Estimates, from a fitted model

# ML-estimated volume per atom [Å³ per atom]; ML-estimated highest zone-centre phonon frequency [cm⁻¹]; ML-estimated melting temperature [K]
NaTb$_{2}$Ag$_{3}$Te$_{5}$ is 29, 175, 1226
InCoF$_{6}$ is 13.2, 603, 1007
Eu$_{5}$Fe$_{2}$Sb$_{5}$O is 27, 292, 1456
EuFe$_{9}$As$_{4}$ is 14.0, 321, 1318
Mg$_{3}$H$_{20}$C$_{12}$N$_{2}$O$_{2}$F$_{8}$ is 9.3, 3184, 425
orthorhombic InAs$_{2}$H$_{18}$C$_{6}$Cl$_{3}$ [Pnma] is 12.3, 3128, 351
Cu$_{2}$ScTaO$_{6}$ is 11.3, 823, 1907
Y$_{3}$PtO is 20, 345, 1983